# Output of a DFT surrogate for materials that may not exist

We ran ML-r2SCAN meta-GGA on a-As53Sb15Se32 (at.%) (remark: a learned potential made the glass) and found that its zero-frequency dielectric constant is 18.1.
When a-In18Ge16Se66 (at.%) is calculated with ML-r2SCAN meta-GGA (remark: a learned potential made the glass), the zero-frequency dielectric constant is 12.9.
When amorphous Si57B35W8 oxide is calculated with ML-r2SCAN meta-GGA (remark: a learned potential made the glass), the zero-frequency dielectric constant is 4.03.
We ran ML-r2SCAN meta-GGA on a-(Al2O3)0.351(CaO)0.649 (remark: a learned potential made the glass) and found that its zero-frequency dielectric constant is 10.5.
When amorphous Sb19Si12Se69 is calculated with ML-r2SCAN meta-GGA (remark: a learned potential made the glass), the zero-frequency dielectric constant is 13.8.
When a-(La2O3)0.399(WO3)0.601 is calculated with ML-r2SCAN meta-GGA (remark: a learned potential made the glass), the zero-frequency dielectric constant is 16.9.
We ran ML-r2SCAN meta-GGA on amorphous Hf66B26Sr8 oxide (remark: a learned potential made the glass) and found that its zero-frequency dielectric constant is 14.5.
When a-(ZnO)0.481(SnO2)0.284(In2O3)0.117(Al2O3)0.117 is calculated with ML-r2SCAN meta-GGA (remark: a learned potential made the glass), the zero-frequency dielectric constant is 13.5.